## SrYGaO4 (Pnma)
ML-DFT (r2SCAN) results
remark: without LO-TO splitting
highest-frequency Γ mode without LO–TO splitting: 721 cm-1

## Ba$_{7}$In$_{13}$ (P-3m1)
ML-DFT (r2SCAN) results
remark: without LO-TO splitting
highest-frequency Γ mode without LO–TO splitting: 149 cm-1

## Zr$_{3}$WS$_{8}$ (P312)
ML-r²SCAN+rVV10 results
remark: without LO-TO splitting
highest-frequency Γ mode without LO–TO splitting: 366 cm-1

## MgMn$_{2}$Ni$_{6}$Te$_{18}$ (P-1)
ML-r²SCAN+rVV10 results
remark: without LO-TO splitting
highest-frequency Γ mode without LO–TO splitting: 229 cm-1

## RbK3Cu2P2 (Pm)
ML-r²SCAN+rVV10 results
remark: without LO-TO splitting
highest-frequency Γ mode without LO–TO splitting: 353 cm-1

## Pb$_{3}$Zn$_{3}$IrO$_{6}$(PO$_{4}$)$_{2}$ (P321)
ML-DFT (r2SCAN) results
remark: without LO-TO splitting
highest-frequency Γ mode without LO–TO splitting: 1046 cm-1

## Lu9Sc3Mn4O4 (Pm-3m)
ML-DFT (r2SCAN) results
remark: without LO-TO splitting
highest-frequency Γ mode without LO–TO splitting: 415 cm-1

## Rb$_{6}$Ge$_{2}$O$_{7}$ (P2$_{1}$/c)
ML-DFT (r2SCAN) results
remark: without LO-TO splitting
highest-frequency Γ mode without LO–TO splitting: 774 cm-1

## Ba$_{4}$Te$_{3}$O (Immm)
ML-r²SCAN+rVV10 results
remark: without LO-TO splitting
highest-frequency Γ mode without LO–TO splitting: 279 cm-1

## TlLuBr$_{4}$ (P2/c)
ML-r²SCAN+rVV10 results
remark: without LO-TO splitting
highest-frequency Γ mode without LO–TO splitting: 194 cm-1

## Sm$_{2}$FeHC$_{3}$O$_{8}$ (P2$_{1}$)
ML-DFT (r2SCAN) results
remark: without LO-TO splitting
highest-frequency Γ mode without LO–TO splitting: 2470 cm-1

## LaCu$_{3}$S$_{3}$ (R-3)
ML-DFT (r2SCAN) results
remark: without LO-TO splitting
highest-frequency Γ mode without LO–TO splitting: 311 cm-1

## Cs$_{2}$Sr$_{2}$NpO$_{6}$ (C2/m)
ML-r²SCAN+U results
remark: without LO-TO splitting
highest-frequency Γ mode without LO–TO splitting: 608 cm-1

## Ba$_{9}$Ta$_{4}$P$_{2}$O$_{16}$ (P3m1)
ML-r²SCAN+rVV10 results
remark: without LO-TO splitting
highest-frequency Γ mode without LO–TO splitting: 855 cm-1

## ZnCr2Fe6Cu3O16 (Cm)
ML-r²SCAN+U results
remark: without LO-TO splitting
highest-frequency Γ mode without LO–TO splitting: 678 cm-1

## PtAs$_{2}$ (Pnnm)
ML-DFT (r2SCAN) results
remark: without LO-TO splitting
highest-frequency Γ mode without LO–TO splitting: 275 cm-1

## Sr$_{10}$Mg$_{3}$Zn$_{2}$Se$_{15}$ (Pmn2$_{1}$)
ML-r²SCAN+rVV10 results
remark: without LO-TO splitting
highest-frequency Γ mode without LO–TO splitting: 307 cm-1

## InGa$_{2}$As$_{12}$Os$_{4}$ (P4$_{2}$nm)
ML-DFT (r2SCAN) results
remark: without LO-TO splitting
highest-frequency Γ mode without LO–TO splitting: 301 cm-1

## Ra$_{2}$DyBiO$_{6}$ (P2$_{1}$/c)
ML-DFT (r2SCAN) results
remark: without LO-TO splitting
highest-frequency Γ mode without LO–TO splitting: 679 cm-1

## Tb2Cd2InPS5 (I212121)
ML-DFT (r2SCAN) results
remark: without LO-TO splitting
highest-frequency Γ mode without LO–TO splitting: 363 cm-1

## InFe$_{2}$RuO$_{6}$ (P4$_{2}$/nmc)
ML-r²SCAN+U results
remark: without LO-TO splitting
highest-frequency Γ mode without LO–TO splitting: 698 cm-1

## HfWO$_{4}$ (R-3m)
ML-DFT (r2SCAN) results
remark: without LO-TO splitting
highest-frequency Γ mode without LO–TO splitting: 725 cm-1

## K$_{2}$Mn(SeO$_{3}$)$_{2}$ (R-3m)
ML-r²SCAN+U results
remark: without LO-TO splitting
highest-frequency Γ mode without LO–TO splitting: 821 cm-1

## CuGeF6 (P-31c)
ML-r²SCAN+U results
remark: without LO-TO splitting
highest-frequency Γ mode without LO–TO splitting: 669 cm-1

## CeCu2Cl6 (R3)
ML-r²SCAN+rVV10 results
remark: without LO-TO splitting
highest-frequency Γ mode without LO–TO splitting: 296 cm-1

## PbZnCoF$_{6}$ (P-31c)
ML-r²SCAN+U results
remark: without LO-TO splitting
highest-frequency Γ mode without LO–TO splitting: 460 cm-1

## LiSr4CuO4(CO3)2 (Amm2)
ML-DFT (r2SCAN) results
remark: without LO-TO splitting
highest-frequency Γ mode without LO–TO splitting: 1568 cm-1

## KGd$_{3}$Te$_{2}$C$_{2}$S$_{4}$F$_{8}$ (P-1)
ML-r²SCAN+rVV10 results
remark: without LO-TO splitting
highest-frequency Γ mode without LO–TO splitting: 1223 cm-1

## Ca$_{23}$Al$_{6}$ (Cmcm)
ML-DFT (r2SCAN) results
remark: without LO-TO splitting
highest-frequency Γ mode without LO–TO splitting: 253 cm-1

## Re$_{4}$Ni$_{3}$Sn$_{3}$O$_{23}$ (Fd-3m)
ML-DFT (r2SCAN) results
remark: without LO-TO splitting
highest-frequency Γ mode without LO–TO splitting: 974 cm-1

## TlCuK$_{2}$S$_{4}$ (I-4)
ML-DFT (r2SCAN) results
remark: without LO-TO splitting
highest-frequency Γ mode without LO–TO splitting: 363 cm-1

## SrB$_{4}$Se$_{7}$ (Pmn2$_{1}$)
ML-DFT (r2SCAN) results
remark: without LO-TO splitting
highest-frequency Γ mode without LO–TO splitting: 691 cm-1